Values estimated by a neural network for possibly hypothetical materials

Si1−xGex (x = 0.90625)/In0.1875Al0.3125Ga0.5P heterojunction, (001) orientation, at the in-plane lattice constant of GaAs; ML-HSE06 + spin-orbit coupling (remark: this method failed a lab check); valence band lineup (Si0.09375Ge0.90625 measured from In0.1875Al0.3125Ga0.5P) 1.07 eV
Pd(111)/ZnF2(110) (rutile structure) interface; ML-r2SCAN+rVV10 with HSE06 band edges; n-type Schottky barrier height 1.90 eV
anosovite-type tantalum(V) nitride, F_i; an ML model of the study of a defect (r2SCAN, against HSE06's band edges) (remark: further charges may be stable); mid-gap defect formation energy in the most favourable chemical-potential limit 2.13 eV
In0.5625Al0.125Ga0.3125As/In0.5Al0.5As0.75Sb0.25 heterojunction, (001) orientation, at the in-plane lattice constant of InAs0.1875P0.8125; ML-HSE06 + spin-orbit coupling (remark: this method failed a lab check); conduction band lineup (In0.5Al0.5As0.75Sb0.25 measured from In0.5625Al0.125Ga0.3125As) 0.49 eV
trigonal ordered Ge0.5Si0.5As(11-20) slab in P3m1, no. 156; ML-DFT (r2SCAN); valence band maximum below the vacuum level 5.11 eV
Li(100) on an AgCd2GaS4(100) substrate; ML-r2SCAN+rVV10 with HSE06 band edges (remark: this method failed a lab check); n-type Schottky barrier height -0.04 eV
trigonal BaSr3Hf2O8 in P-3m1, no. 164; ML-DFT (r2SCAN); conduction-band effective mass 0.49 m_e
KTaO3/NaTaxNb1−xO3 (x = 0.75) heterojunction, (001) orientation, at the in-plane lattice constant of LaGaO3; an ML model of a dielectric-dependent hybrid + spin-orbit coupling (remark: this method failed a lab check); valence band lineup (KTaO3 measured from NaTa0.75Nb0.25O3) 0.04 eV